c-BN (001) covered by Er3Si5
functional: ML-r2SCAN with HSE06 band edges
remark: this method failed a lab check; 4f levels left out
Schottky barrier height for electrons: 3.35 eV

monoclinic FeScSi2O7 (C2, no. 5)
functional: ML-DFT-HSE06
high-frequency dielectric constant ε_∞: 3.47

platinum, dilute Bi dopant
functional: ML-DFT-r2SCAN
enthalpy of solution from the pure element: 0.38 eV

PdSr/a-SiO2 stack
functional: ML-DFT-r2SCAN
remark: a learned potential made the glass
unrelaxed interfacial separation energy per unit area: 1.83 J/m2

tetragonal LiZn2GaS4 (I-42m, no. 121), lithium–zinc anti-site defect pair, charge: 0
functional: ML-DFT-r2SCAN
antisite pair formation energy (nearby sites): 0.47 eV

tetragonal boron orthophosphate (I-4, no. 82), beryllium on the boron site, at the allowed chemical potentials that minimize its formation energy
functional: ML-r2SCAN with HSE06 band edges
remark: further charges may be stable
midgap formation energy: -0.75 eV

monoclinic NaLa5Mg4W4O24 (Cm, no. 8)
functional: ML-r2SCAN+rVV10
estimated band gap: 3.36 eV

ScAlN2 (110) (Pmc21) [wurtzite (10-10)]/BaSnO3 (100) (Pm-3m) interface
functional: ML-r2SCAN+rVV10 with HSE06 band edges
valence band offset (ScAlN2 relative to BaSnO3): 1.71 eV

NaCsO (C2/m)
functional: ML-r2SCAN+rVV10
remark: without LO-TO splitting
maximum zone-center phonon frequency (no LO-TO splitting): 353 cm^-1

GaN (0001) covered by CuSe2
functional: ML-r2SCAN with HSE06 band edges
remark: this method failed a lab check
Schottky barrier height for electrons: 0.48 eV

AlF3 (10-14) (R-3c)/LaGaO3 (100) (Pnma) interface
functional: ML-r2SCAN+rVV10 with HSE06 band edges
valence band offset (AlF3 relative to LaGaO3): -3.28 eV

Ga2AsSb (001) covered by MgCu2
functional: ML-r2SCAN with HSE06 band edges
remark: this method failed a lab check
Schottky barrier height for electrons: -0.02 eV

rhombohedral YBiTe3 (R3m, no. 160), absolute temperature 300 K
functional: ML-r2SCAN+rVV10
lattice thermal conductivity κ_pure of isotopically pure material: 2.33 W/(m K)

monoclinic Sr2OF4 (C2/c, no. 15), absolute temperature 300 K
functional: ML-r2SCAN+U
lattice thermal conductivity κ_pure of isotopically pure material: 2.71 W/(m K)

ErSi on 3C-SiC(110)
functional: ML-r2SCAN with HSE06 band edges
remark: this method failed a lab check; 4f levels left out
Schottky barrier height for electrons: 0.67 eV

tetragonal molybdenum diboride (I41/amd, no. 141), boron diffusing interstitially, path: the easiest
functional: ML-r2SCAN on a learned potential's paths
diffusion barrier: 0.91 eV

Re (10-10) contact to α-In2Se3 monolayer (octahedral In down)
functional: ML-r2SCAN+rVV10 with HSE06 band edges
remark: this method failed a lab check
Schottky barrier height for electrons: 0.06 eV

SiCr2O8 (P2/c), (010) surface
functional: ML-DFT-r2SCAN
ionization energy: 8.77 eV

ZnIn4As4Te (Cc)
functional: ML-DFT-HSE06
heat of formation: -0.38 eV atom⁻¹

P-4m2 Si3Ge(112) [diamond structure (110)] on Pnma PrScO3(100)
functional: ML-r2SCAN+rVV10 with HSE06 band edges
remark: 4f levels left out
valence band offset (Si3Ge relative to PrScO3): 3.92 eV

CdSSe (Se fraction 0.9375)/ZnMgTe (Zn fraction 0.875) interface on a (110) InAs substrate
functional: ML-HSE06+SOC
remark: this method failed a lab check
valence band offset (CdS0.0625Se0.9375 relative to Zn0.875Mg0.125Te): -0.75 eV

Fm-3m ThN(100) on Pnma MgB4(101)
functional: ML-r2SCAN+rVV10 with HSE06 band edges
remark: this method failed a lab check
Schottky barrier height for electrons: 0.79 eV

60.1TiO2·25.9Al2O3·14Nb2O5 glass
functional: ML-DFT-r2SCAN
remark: a learned potential made the glass
DC dielectric constant: 19.4

cubic FeCuNiGa (F-43m, no. 216), neutral copper vacancy, in the copper-rich limit
functional: ML-DFT-r2SCAN
formation energy: 0.50 eV